Calculated results with some random noise added

wurtzite AlN, interstitial Mn atom [+2], unpaired electrons: 5 | approximate HSE06 | kinetic barrier to long-range diffusion (within the (0 0 1) plane): 1.56 eV
SnO2 (space group P42/mnm), Zr_Sn–V_Sn pair in charge state -4, rutile | approximate HSE06 | migration barrier (in all three dimensions): 3.06 eV
InP (space group F-43m), Al(i) carrying total charge +1, zinc-blende | approximate HSE06 | migration enthalpy (in all three dimensions): 1.19 eV
zinc-blende ZnSe, +1 state of Se-site N with an adjacent Se vacancy | approximate r2SCAN | activation energy for migration (in all three dimensions): 2.86 eV
Ge (space group Fd-3m), Zr migration by the interstitial mechanism, diamond-cubic, charge +2, unpaired electrons: 2 | approximate r2SCAN | migration energy (in all three dimensions): 1.28 eV
Si2N2O (space group Cmc21), interstitial copper diffusion, orthorhombic, charge +1 | approximate r2SCAN | long-range migration barrier (along [0 0 1]): 0 eV
CdTe (space group F-43m), Cl migration by the vacancy mechanism, zinc-blende, on Te's site, paired with a vacancy of Te, charge +1 | approximate r2SCAN (remark: The lowest form's or the saddle's largest moves, in the smaller cell and then in HSE06, add up to over 0.8 Å, so HSE06's value is less sure) | migration enthalpy (in all three dimensions): 1.84 eV
BeO (space group P63mc), Br migration by the interstitial mechanism, wurtzite, charge +1 | approximate r2SCAN | migration barrier (within the (0 0 1) plane): 2.07 eV
rhombohedral LiTaO3, Cu(i)^+1 | approximate r2SCAN | migration barrier (within the (0 0 1) plane): 0.77 eV
anatase TiO2, Ta_i with charge +5 | approximate r2SCAN (remark: In r2SCAN a form with the displaced host atom further from the guest, or the host further rearranged, lies up to 0.3 eV below the lowest compact form) | migration energy (in all three dimensions): 2.38 eV
Pt, vacancy-mediated W_Pt (V_Pt partner), fcc | approximate r2SCAN | migration barrier (in all three dimensions): 2.73 eV
HfZrO4 (space group Pc), As in interstitial configuration in charge state +5, ordered ferroelectric | approximate r2SCAN | activation energy for migration (along [1 0 0]): 2.15 eV
SiC, diffusing Ag interstitials in the +1 charge state, 3C | approximate r2SCAN | long-range migration barrier (in all three dimensions): 0.75 eV
WC-type TaN, Mg(Ta) diffusing via V(Ta) | approximate r2SCAN | migration barrier (within the (0 0 1) plane): 3.49 eV
YF3 (space group Pnma), Ni interstitial with charge +2, orthorhombic, unpaired electrons: 2 | approximate r2SCAN | hopping barrier for long-range diffusion (along [0 1 0]): 1.68 eV
SiO2 (space group P3221), C_int(0), α-quartz | approximate HSE06 (remark: The r2SCAN search in 72 sites also met a path whose top is at only about 2.5 eV; The lowest form's or the saddle's largest moves, in the smaller cell and then in HSE06, add up to over 0.8 Å, so HSE06's value is less sure) | migration barrier (in all three dimensions): 3.3 eV
garnet Y3Al5O12, C_O with a neighbouring V_O [0] | approximate r2SCAN | migration enthalpy (in all three dimensions): 3.06 eV
GaSb (space group F-43m), migration of interstitial Mn, zinc-blende, charge +2, unpaired electrons: 5 | approximate r2SCAN | long-range migration barrier (in all three dimensions): 0.12 eV
hcp Ru, Mo_Ru + V_Ru complex | approximate r2SCAN | energy barrier for diffusion (excluding formation) (in all three dimensions): 2.18 eV
rhombohedral LaAlO3, Ta in interstitial configuration in charge state +2, unpaired electrons: 1 | approximate r2SCAN | long-range migration barrier (in all three dimensions): 1.47 eV
MoS2 (space group P63/mmc), Hf interstitial, q = 0, bulk 2H | approximate HSE06 (remark: In r2SCAN a form with the displaced host atom further from the guest, or the host further rearranged, lies up to 0.3 eV below the lowest compact form; If the spin changes on the way, to 2 unpaired electrons, the barrier in r2SCAN could be as low as 1.14 eV) | hopping barrier for long-range diffusion (within the (0 0 1) plane): 1.31 eV
InGaAs2, Br interstitial, q = +1, ordered zinc-blende | approximate r2SCAN | hopping barrier for long-range diffusion (within the (0 0 1) plane): 1.42 eV
rhombohedral YOF, interstitially diffusing Pt in charge state 0 | approximate r2SCAN | migration barrier (within the (0 0 1) plane): 1.56 eV
SiGe, ordered as zinc blende (the real alloy is random), Cu interstitial in the 0 charge state, unpaired electrons: 1 | approximate HSE06 (remark: At the lowest form or the saddle a carrier is only weakly bound, and spreads over much of the supercell; The lowest form's or the saddle's largest moves, in the smaller cell and then in HSE06, add up to over 0.8 Å, so HSE06's value is less sure) | rate-limiting migration barrier (in all three dimensions): 0.37 eV
HfSiO4 (space group I41/amd), interstitial Fe atom in the +3 charge state, zircon-type, unpaired electrons: 5 | approximate r2SCAN | migration barrier (along [0 0 1]): 0.41 eV
BN, vacancy-assisted As on N sites (with V_N) [+1], hexagonal | approximate r2SCAN | activation energy for migration (within the (0 0 1) plane): 5.58 eV
Al2O3, Ga interstitial in the +3 charge state, corundum | approximate r2SCAN | migration energy (in all three dimensions): 2.51 eV
Sc2O3 (space group Ia-3), chlorine hopping via vacancies, bixbyite, on O's site, paired with a vacancy of O, charge +3 | approximate r2SCAN | diffusion barrier (in all three dimensions): 2.02 eV
zircon, ZrSiO4, W in interstitial configuration carrying total charge +6 | approximate HSE06 | hopping barrier for long-range diffusion (along [0 0 1]): 1.07 eV
MgO, Co_int [0], rock-salt, unpaired electrons: 1 | approximate r2SCAN | migration barrier (in all three dimensions): 0.24 eV
bulk 2H-WS2, interstitially diffusing Be in the +2 charge state | approximate r2SCAN | migration barrier (within the (0 0 1) plane): 0.68 eV
Y2O3, interstitially diffusing Si with charge 0, bixbyite | approximate r2SCAN | migration barrier (in all three dimensions): 2.1 eV